Surrogate-model predictions

* ferroelectric orthorhombic hafnium oxide, (C_O + B_Hf) complex: ML-predicted HSE06 Eb (energy released on pairing) for (B_Hf–C_O)^3- from B_Hf^1- + C_O^2- 0.61 eV